Learned estimates of DFT results for possibly hypothetical materials (not first-principles results):

With ML-r2SCAN meta-GGA, we obtain for orthorhombic La2GdSc6N9 [C222_1] a predicted Eg of 0.3 eV.
Calculations on tetragonal KSrSb2O6 [P4/mmm] with ML-DFT (PBEsol) yield a predicted Eg of 0.0 eV.